# Approximate values from a learned model for known or invented materials (not first-principles results)

sodium triselenide (space group R-3, No. 148), evaluated at temperature T = 300 K; ML-r²SCAN+rVV10; isotope-pure lattice thermal conductivity (LTC) 1.01 W/m-K
Mg5Ag2Sb4 (space group I-4, No. 82); ML-r²SCAN; r2SCAN-BTE orientationally averaged lattice thermal conductivity at 300 K in the isotopically pure limit 0.80 W/m-K
Fe2P3O10Cl (space group C2), at 300 K; ML-r²SCAN; isotope-pure lattice thermal conductivity (LTC) 2.05 W/m-K
BaSr2In2O6 (space group I4/mmm, No. 139), evaluated at temperature T = 300 K; ML-r²SCAN; isotope-pure lattice thermal conductivity (LTC) 2.22 W/m-K
Sr3Al2N4 (space group P6422, No. 181); ML-r²SCAN+rVV10; r2SCAN-BTE orientationally averaged lattice thermal conductivity at 300 K in the isotopically pure limit 4.8 W/m-K
Ca3Cd2Sn2HgSe10 (space group P-1, No. 2); ML-r²SCAN+rVV10; r2SCAN-BTE orientationally averaged lattice thermal conductivity at 300 K in the isotopically pure limit 0.50 W/m-K
Ba2SiO4 (space group Pnma); ML-r²SCAN; r2SCAN-BTE orientationally averaged lattice thermal conductivity at 300 K in the isotopically pure limit 1.18 W/m-K
CuFeAu2O6 (space group C2/c), at 300 K; ML-r²SCAN+U; isotope-pure lattice thermal conductivity (LTC) 11.1 W/m-K
MgZn2Te3 (space group Cc, No. 9); ML-r²SCAN+rVV10; r2SCAN-BTE orientationally averaged lattice thermal conductivity at 300 K in the isotopically pure limit 11.8 W/m-K
Sc2Hf2O7 (space group P21/c, No. 14), evaluated at temperature T = 300 K; ML-r²SCAN; isotope-pure lattice thermal conductivity (LTC) 4.8 W/m-K
Tb3Ga5Se4O8 (space group Ia-3d, No. 230), evaluated at temperature T = 300 K; ML-r²SCAN; isotope-pure lattice thermal conductivity (LTC) 4.3 W/m-K
WTeSb (space group P-3m1, No. 164); ML-r²SCAN+D4; r2SCAN-BTE orientationally averaged lattice thermal conductivity at 300 K in the isotopically pure limit 14.9 W/m-K